Estimates from a network trained on simulations (not simulated directly):

Ba4As2Se (space group Cmce), (110) surface, from the bulk band edges / ML-r²SCAN+rVV10 / ionization energy 3.0 eV
glassy TaAlOx (Ta:Al = 90:10) / ML-r²SCAN+rVV10 (remark: a learned potential made the glass) / formation energy -3.0 eV/atom
Ag(110)/PdSe₂ monolayer / ML-r²SCAN+rVV10 / unrelaxed work of separation 1.0 J/m²
Au₅Mn₂S₆ (space group P3̄1m, no. 162) / ML-DFT (r2SCAN) / shear modulus 20 GPa